Machine-learning estimates, not calculations

film of Ba₂ZnAs₂(010) [Ibam] on Ba₂SnO₄(001) [I4/mmm] / ML-r2SCAN+rVV10 / work of separation 0.5 J/m²
Nb(110) deposited on Ta-terminated TaN(0001) (ε-TaN type) / ML-r2SCAN+rVV10 (remark: this method has passed no lab check, and failed one on pairs that react) / work of separation 5.37 J/m²